Estimates, from a fitted model

Columns: ML-estimated highest phonon frequency [cm⁻¹]; ML-estimated thermal conductivity [W/m·K]; ML-estimated compression modulus [GPa]; ML-estimated melting temperature [K]
SrMoS4: 502 2.1 38.1 1300
InS<sub>2</sub>Cl (P2<sub>1</sub>/c): 422 1.6 23.8 790
SnAsHO<sub>4</sub>: 1671 2.2 35.6 880
HfSe<sub>1.96</sub>S<sub>0.04</sub>: 248 4.8 36.1 1700
CsAgN<sub>2</sub>: 1525 1.3 20.3 690
Mn<sub>0.7</sub>Fe<sub>0.3</sub>CO<sub>3</sub>: 1467 3.4 110 1200
PdPb<sub>2</sub>Br<sub>6</sub> (P2<sub>1</sub>/c): 221 0.54 20.6 660
Na<sub>8</sub>Dy<sub>4</sub>PtO<sub>12</sub>: 572 2.0 87 1700
FePO<sub>3</sub> (R-3): 1107 4.0 90 1200
Eu<sub>2</sub>MnNiO<sub>6</sub>: 633 3.4 170 1800
Eu<sub>2</sub>S<sub>3</sub>: 283 1.9 81 1800
Cu<sub>0.1</sub>Ag<sub>0.9</sub>I: 146 0.24 25.0 720
Rb<sub>3</sub>CaGa<sub>2</sub>BiP<sub>2</sub>: 342 1.0 27.2 1000
PdSbSn: 186 17 95 1000
KAg3TeOs2O8: 724 1.1 75 1100
SeF<sub>4</sub>: 756 1.3 10.8 250
LuTe3: 174 25 46.1 1400
Ba<sub>3</sub>Sr<sub>4</sub>Hf<sub>2</sub>Al<sub>6</sub>O<sub>20</sub>: 886 1.8 111 2100
RbYMo<sub>2</sub>O<sub>8</sub>: 940 2.6 51 1400
Li1.96Mn0.04CaSi: 405 2.4 38.8 1200
Ba<sub>1.99</sub>Sr<sub>0.01</sub>NiTeO<sub>6</sub>: 750 2.6 103 1900
Eu6Y4Ru6O27: 716 3.1 163 1800
Hf<sub>0.994</sub>Zr<sub>0.006</sub>GeO<sub>4</sub>: 807 6.8 247 2000
Ca<sub>3</sub>Cu<sub>3</sub>WO<sub>9</sub>: 813 2.5 109 1700
VAsMoO7: 1041 2.3 36.0 1000
Sn<sub>3.84</sub>Si<sub>0.16</sub>As<sub>3</sub>: 216 16 48.4 740
Sb<sub>2</sub>Se<sub>6</sub>O<sub>21</sub>: 980 2.4 24.8 640
CoGeS<sub>3</sub>: 434 4.5 36.2 1100
CaSm<sub>0.96</sub>La<sub>0.04</sub>Mn<sub>2</sub>O<sub>6.04</sub>: 685 3.1 167 1900
Sr2MoCdO6: 805 2.1 127 1900
Ba<sub>1.98</sub>Sr<sub>0.02</sub>MgMoO<sub>6</sub>: 780 4.1 131 2100
Na<sub>6</sub>CoGe<sub>2</sub>O<sub>8</sub>: 793 2.3 61 1300